Formula	Space group	Functional	Remark	Result
junction between PbTiO₃ and AgSbO₃, pseudomorphic on NaNbO₃(001)	-	an ML model of a dielectric-dependent hybrid + SOC	this method failed a lab check	hole barrier from the first layer into the second 0.6 eV
TlRuP₂O₈	R3̄	ML-r2SCAN	-	shear modulus 30 GPa
non-crystalline Zr-Pb-O (cation ratio Zr:Pb = 58:42)	-	ML-r2SCAN+rVV10	a learned potential made the glass	density 6.6 g/cm³
AcMg₉Ge₂Ru₂Pt₃	P4/nmm	ML-r2SCAN	-	shear modulus 47 GPa
FeNbTa₄	P4/mmm	ML-r2SCAN	-	shear modulus 63 GPa
Sr in Cu at 750 K	-	ML-r2SCAN	-	free energy of segregation to grain boundaries -1.9 eV
AuP2	P21/c	ML-r2SCAN	-	static dielectric constant 17
film of orthorhombic ZrGe(010) on cubic GaP(110)	-	ML-r2SCAN+rVV10 with HSE06 band edges	this method failed a lab check	electron barrier 1.2 eV
(111)-oriented C₅H₈N₄OS surface	P2₁/c	ML-r2SCAN	-	surface energy 0.1 J/m²
non-crystalline arsenic-selenium (14 at.% As and 86 at.% Se)	-	ML-r2SCAN+rVV10	a learned potential made the glass	Young's modulus 12 GPa
SnSc₂Se₄	Fd3̄m	ML-r2SCAN+rVV10	-	formation energy -1.4 eV per atom
Ni₆TmY₂	P3̄m1	ML-r2SCAN	-	phonon-limited resistivity at 300 K 28 μΩ cm